# ML estimates for possibly hypothetical materials

crystal & symmetry & theory & electronic polarisability [Å³ per formula unit] \\
\hline
InCuSr2O3S & No. 129 & ML-r2SCAN+U and HSE06 & 16.9 \\
Hf3Ba2S8 & No. 12 & ML-r2SCAN and r2SCAN+rVV10 & 51.4 \\
RbAu(TeO4)2 & C2/m & ML-HSE06 & 21.1 \\
Cu2P2S7 & No. 139 & ML-r2SCAN+U and HSE06 & 39.1 \\